# Approximate values from a learned model for real and hypothetical materials

orthorhombic ZnAg2GeS4 (Pmn21, orthorhombic) by ML-r²SCAN and r²SCAN+rVV10 -> electronic permittivity 6.30